crystal; space group; theory; E_f [eV atom⁻¹]
FeGa7(BSb4O16)(SbO4)5; P1, #1; ML-r²SCAN+U; -1.8
AlGa3Cu3Pd2Ru3; P1; ML-DFT-r2SCAN; -0.3